Rough figures, taken from calculations and perturbed at random

Compound & Symmetry & Case & Functional & Remark & Result \\
\hline
monoclinic HfO2 & - & first-neighbour pair formed by the S_O substitutional defect and Sr on the Hf sublattice & approximate HSE06 & S_O–Sr_Hf(+4) may not be converged; the host may rearrange around Sr_Hf(0) & binding energy (attraction positive) for S_O(+4) + Sr_Hf(0) → S_O–Sr_Hf(+4) 3.71 eV \\
monoclinic ZrO2 & P21/c & F_O-Ga_Zr pair & approximate HSE06 & - & fixed-charge binding energy for F_O(+1) + Ga_Zr(-1) → F_O–Ga_Zr(0) 0.41 eV \\
4H-SiC & - & B_Si-Ge_Si complex & approximate HSE06 & - & Fermi-level-dependent binding energy at mid-gap 0.41 eV \\
wurtzite GaN & - & complex of an As atom occupying a N site and a Fe atom occupying a Ga site & approximate HSE06 & - & stabilization energy of the pair in As_N(0) + Fe_Ga(-1) → As_N–Fe_Ga(-1) 0.05 eV \\
cubic diamond (C) & - & B-on-C substitution as a nearest neighbour of Be occupying one C site & approximate HSE06 & - & binding energy (Fermi level at the valence band's top) 1.73 eV \\
2H-WS2 & P63/mmc & Ta_W-V_W complex & approximate HSE06 & - & binding energy (positive if they attract) (between neutral defects) 0.2 eV \\
CaF2 & - & Pd_i(0), fluorite-type & approximate r2SCAN & - & activation energy for migration (in all three dimensions) 0.96 eV \\
BN & F-43m & diffusing Cl interstitials [+1], zinc-blende & approximate r2SCAN & - & activation energy for migration (in all three dimensions) 3.02 eV \\
β-Ga2O3 & C2/m & Be on Ga's site next to interstitial Ga & approximate HSE06 & Be_Ga–Ga_i(+2) has rearranged away from the named sites & Fermi-level-dependent binding energy at the host's own trapped hole's level 1.78 eV \\
bixbyite Sc2O3 & - & Mg atom occupying a Sc site next to a vacant Sc site & approximate HSE06 & - & binding energy (positive if they attract) (between neutral defects) 0.6 eV \\
wurtzite BeO & - & F in place of one O atom next to a vacancy on the O site & approximate HSE06 & F_O–v_O(-2) has rearranged away from the named sites & E(-1/-2) − E_VBM 8.56 eV \\
GeO2 & P3121 & B migration by the interstitial mechanism, α-quartz, charge +3 & approximate r2SCAN & r2SCAN's barrier changed by +0.32 eV from the smaller supercell to the larger, so it may not be converged in the cell's size & long-range migration barrier (along [0 0 1]) 0.88 eV \\
diamond cubic Si & Fd-3m & complex of Au replacing a Si atom and substitutional Sb on the Si sublattice & approximate HSE06 & - & binding energy for Au_Si(0) + Sb_Si(+1) → Au_Si–Sb_Si(+1) 0.42 eV \\
Al2O3 & - & Li_int [+1], corundum & approximate HSE06 & - & migration energy (within the (0 0 1) plane) 2.64 eV \\
cubic BAs & F-43m & empty B lattice site next to the V_As defect & approximate HSE06 & v_As–v_B(-2) can rearrange into a lower defect; v_As–v_B can rearrange into a lower defect; v_As(-1) can rearrange into a lower defect & reaction energy gain for v_As(-1) + v_B(-1) → v_As–v_B(-2) 2.82 eV \\
SiGe, ordered as zinc blende (the real alloy is random) & - & Ge vacancy beside a V_Ge vacancy & approximate HSE06 & v_Ge–v_Ge(+1) can rearrange into a lower defect; v_Ge–v_Ge(0) can rearrange into a lower defect; at or just beyond a band edge in HSE06 & thermodynamic charge transition level (+1/0) from the valence band -0.07 eV \\
anatase TiO2 & - & Ti-site Si with an adjacent Ti vacancy carrying total charge -4 & approximate r2SCAN & - & migration enthalpy (along [1 0 0]) 2.3 eV \\
InGaZnO4 & P2/m & N on O's site next to a vacancy of O, an ordered alloy & approximate HSE06 & - & E(+2/+1) − E_VBM 1.03 eV \\
zinc-blende GaAs & - & substitutional As on the Ga sublattice beside substitutional As on the Ga sublattice & approximate HSE06 & - & binding energy (positive if they attract) (As_Ga(+1) + As_Ga(+2) → As_Ga–As_Ga(+3)) -0.27 eV \\
2H-AlN & - & nearest-neighbor pair of an aluminum vacancy and germanium at an aluminum site & approximate HSE06 & v_Al can rearrange into a lower defect & complex binding energy for total charge -1 1.35 eV \\
MgO & Fm-3m & Ca in interstitial configuration [+2], rock-salt & approximate HSE06 & r2SCAN's barrier changed by -0.37 eV from the smaller supercell to the larger, so it may not be converged in the cell's size; In r2SCAN a form with the displaced host atom further from the guest, or the host further rearranged, lies up to 0.2 eV below the lowest compact form & energy barrier for diffusion (excluding formation) (in all three dimensions) 2.33 eV \\
Hf0.5Zr0.5O2 in hafnia's polar orthorhombic form, with Hf and Zr in alternate (001) planes & - & C on the O sublattice and Y substituting for Hf on neighbouring sites & approximate HSE06 & - & binding energy associated with C_O(-1) + Y_Hf(-1) → C_O–Y_Hf(-2) -0.31 eV \\
germanium & - & N_Ge-V_Ge pair & approximate HSE06 & - & 0/-1 thermodynamic level (from VBM) -0.13 eV \\
tetragonal SrTiO3 & - & P atom at an interstitial site with charge +5 & approximate r2SCAN & - & migration barrier (in all three dimensions) 2.31 eV \\